Read every value below as a machine-learned estimate of what the stated method would give, not as a calculation or measurement. Some random noise has been added.

As for the vacancy-dopant cluster B3V in silicon with the Sc interstitial attached, the attachment energy (one extra neutral interstitial joining a neutral cluster, positive if bound) with ML-estimated HSE06 comes out at 4.5 eV.
Modelling an interstitial Au atom paired with Co substituting for Si at nearest-neighbour distance in SiGe, ordered as zinc blende (the real alloy is random) (remark: all defects neutral) with ML-estimated HSE06, one finds that the pairwise binding energy is about 2.1 eV.
Our ML-estimated HSE06 estimate of the neutral-state binding energy for interstitial vanadium paired with an interstitial Mn atom at nearest-neighbour distance in SiGe (F-43m) is 1.38 eV.
For one F atom in an interstitial position and the Ag-on-Si substitution in adjacent positions in the Si lattice, the binding energy (neutral pair relative to its separate neutral parts, positive if bound) expected from ML-estimated HSE06 is about 1.4 eV.
ML-estimated HSE06 puts the association energy (energy released on pairing, with all species neutral) for the nearest-neighbour configuration of Ta on the Si sublattice and the Pt_Si substitutional defect in Si at 2.0 eV.
Based on ML-estimated HSE06, the pair binding energy (energy of the isolated neutral defects minus that of the neutral pair) for interstitial Hf adjacent to an interstitial Zr atom in silicon is estimated at 1.8 eV.
The ML-estimated HSE06 data give the pair binding energy for the 1NN complex of the Al_i defect with one Sc atom in an interstitial position in silicon (remark: all defects neutral) as 1.27 eV.
The ML-estimated HSE06 data give the vacancy-dopant cluster binding energy (amount by which the neutral cluster lies below all its isolated neutral parts) for a vacancy with two Si and two Se on neighbouring lattice sites in germanium as 4.1 eV.
We report the ML-estimated HSE06 neutral-pair binding energy (positive when the pair is more stable than its separate neutral parts) for the first-neighbour pair formed by the O_Ge substitutional defect and Au on the Si sublattice in SiGe (F-43m) as about 1.8 eV.
Within ML-estimated HSE06, the total association energy (energy released when the vacancy and all dopants come together, all species neutral) for the vacancy-dopant cluster BSi2V in Ge comes to -0.1 eV.
For the binding energy (separated minus paired, all defects neutral) for a vacant lattice site as a nearest neighbour of the Mn-on-Si substitution in Si, the ML-estimated HSE06 value is 2.2 eV.
The ML-estimated HSE06 number for the cluster binding energy (isolated neutral vacancy and dopants minus the neutral cluster) of the vacancy-centred SZnV cluster in Si is about 4.7 eV.
Method: ML-estimated HSE06; property: binding energy (drop in energy from two distant neutral defects to one neutral pair); structure: the Sb-on-Ge substitution immediately neighbouring one H atom in an interstitial position in germanium; value: 0.4 eV.
Using ML-estimated HSE06, we find that the trapping energy (energy released when the neutral cluster binds one more neutral interstitial) for a monovacancy with two Be substituted in its first shell in silicon with a single B interstitial attached is 4.61 eV.
With exchange and correlation described by ML-estimated HSE06, the overall cluster binding energy (all species neutral, positive when more stable than the fully separated parts) for a single Zn3V defect in Ge (Fd-3m) is about 2.7 eV.
